Machine-learning estimates, not calculations

| Crystal | System | Theory | Migration barrier [eV] |
|---|---|---|---|
| α-quartz GeO2 | oxygen-vacancy-assisted migration of oxygen-site carbon, doubly negative | ML-DFT-r2SCAN | 3.42 |
| 3C-SiC | silicon-vacancy-assisted migration of silicon-site titanium, doubly positive | ML-DFT-HSE06 | 6.52 |